1. Be₅Si₃(001) slab (space group I4/mcm): ML-r²SCAN electron work function 4.62 eV
2. Co3As (space group Pmmn), Co and As on each other's sites, charge: 0: ML-r²SCAN energy cost of swapping two nearby atoms 1.45 eV
3. GaV₂CuS₄(201̄) slab (space group Cm): ML-r²SCAN surface energy per unit area 0.39 J/m^2
4. film of Ce(001) on YTaO₄(010): ML-r2SCAN+rVV10 (remark: this method failed a lab check) work of separation 1.36 J/m^2
5. amorphous Mg60Sb40 oxide: ML-r²SCAN (remark: a learned potential made the glass) ΔEf -2.40 eV/atom
6. TaCe₄N₄(001) slab (space group I4/m): ML-GGA-PBEsol electron work function 2.36 eV
7. Se₀.₇₂Ge₀.₂₁P₀.₀₇ glass: ML-r2SCAN+rVV10 (remark: a learned potential made the glass) density (d) 4.05 g/cc
8. I6Y2HfSn2Te13 (space group P-1), (11-1) surface: ML-r2SCAN+rVV10 valence band maximum below the vacuum level 5.45 eV
9. PaLi₃O₄ (space group C2/m): ML-r²SCAN hole effective mass 1.93 mₑ
10. In0.0625Al0.9375As0.5P0.5/Al0.125Ga0.875As on AlP(001): ML-HSE06 + spin-orbit coupling (remark: this method failed a lab check) band offset CBM(Al₀.₁₂₅Ga₀.₈₇₅As) − CBM(In₀.₀₆₂₅Al₀.₉₃₇₅As₀.₅P₀.₅) 0.46 eV
11. In₂GeS₄ (space group Pnma), Sb_{Ge}: ML-r2SCAN with HSE06 band edges (remark: further charges may be stable) trap level Et − Ev (0/1+) 1.23 eV
12. Si₀.₅₉La₀.₄₁Ox glass: ML-r²SCAN (remark: a learned potential made the glass) ΔEf -3.28 eV/atom